Machine-learning estimates, not calculations

Q: What does ML-estimated HSE06 give for K on Hf's site next to interstitial Mn in HfO2 (Pca21)?
A: The binding energy (positive if they attract) (K_Hf(-3) + Mn_i(-1) → K_Hf–Mn_i(-4)) is -0.01 eV.

Task: estimate the ML-predicted HSE06 result for a defect pair of interstitial K and interstitial Cr in 4H-silicon carbide (remark: shallow levels aren't counted).
Answer: transition level above valence band (+3/+2) 0.52 eV

Task: estimate the ML-r2SCAN result for Pd migration by the interstitial mechanism in ZrO2 (P42/nmc) (tetragonal, charge 0).
Answer: migration barrier 1.08 eV